# Surrogate-model predictions for materials that may not exist (not simulated directly)

When hexagonal lanthanum lead phosphide La5Pb3P (P63/mcm, no. 193) is calculated with ML-r²SCAN, the plasma frequency ωp is 0.54 eV.

We ran ML-r²SCAN on orthorhombic intermetallic MnAgHf3 (Cmcm, no. 63) and found that its plasma frequency ωp is 2.66 eV.

When tetragonal Ba5Si2As (I4/mcm, no. 140) is calculated with ML-r²SCAN, the plasma frequency ωp is 0.44 eV.

We ran ML-r²SCAN on tetragonal intermetallic NpPd6Au (P4/mmm, no. 123) and found that its plasma frequency ωp is 3.41 eV.

We ran ML-r²SCAN on tetragonal intermetallic MoPd6Ag (P4/mmm, no. 123) and found that its plasma frequency ωp is 3.34 eV.

When Cr3W13 (Amm2) is calculated with ML-r²SCAN, the plasma frequency ωp is 5.69 eV.

When LaY4Sn5 (P4/mmm) is calculated with ML-r²SCAN, the plasma frequency ωp is 3.80 eV.

When MgSbAs (R3m) is calculated with ML-r2SCAN+rVV10, the plasma frequency ωp is 3.51 eV.

We ran ML-r²SCAN on NbRe6Al5 (Immm) and found that its plasma frequency ωp is 4.34 eV.

We ran ML-r²SCAN on CoIrCuGe (F-43m) and found that its plasma frequency ωp is 4.79 eV.

We ran ML-r²SCAN on tetragonal Sr2LaBi4Sb2Pd15 (P4mm, no. 99) and found that its plasma frequency ωp is 3.45 eV.

When orthorhombic intermetallic Sc2TaRh3 (Cmmm, no. 65) is calculated with ML-r²SCAN, the plasma frequency ωp is 5.02 eV.

When monoclinic intermetallic VRh2Ti (P21/m, no. 11) is calculated with ML-r²SCAN, the plasma frequency ωp is 2.77 eV.

We ran ML-r²SCAN on Sr2PdAu3 (Pmm2) and found that its plasma frequency ωp is 4.60 eV.

We ran ML-r²SCAN on Ni2Zn3 (P4/mmm) and found that its plasma frequency ωp is 5.96 eV.

We ran ML-r²SCAN on orthorhombic intermetallic SrCaAlGa (Amm2, no. 38) and found that its plasma frequency ωp is 3.31 eV.

We ran ML-r²SCAN on La6Co2C (C2/m) and found that its plasma frequency ωp is 2.40 eV.

We ran ML-r²SCAN on trigonal strontium gallium bismuth sulfide Sr3Ga2BiS9 (P-3m1, no. 164) and found that its plasma frequency ωp is 1.82 eV.

When orthorhombic lanthanum manganese iron silicide La2Mn8Fe6Si5 (Imm2, no. 44) is calculated with ML-r²SCAN, the plasma frequency ωp is 1.38 eV.

When orthorhombic intermetallic Mo3Pd5 (Pmm2, no. 25) is calculated with ML-r2SCAN, from the Fermi surface, the average plasma frequency is 4.44 eV.

When triclinic intermetallic Ni2Pt3Au (P1, no. 1) is calculated with ML-r²SCAN, the plasma frequency ωp is 4.49 eV.

We ran ML-r²SCAN on hexagonal intermetallic Mg6Ta3Nb9Al2 (P-6, no. 174) and found that its plasma frequency ωp is 2.83 eV.

When tetragonal calcium antimonide Ca2Sb (I4/mmm, no. 139) is calculated with ML-r2SCAN+rVV10, the plasma frequency ωp is 0.83 eV.

When orthorhombic intermetallic Y5Rh2Ir (Pbam, no. 55) is calculated with ML-r²SCAN, the plasma frequency ωp is 2.40 eV.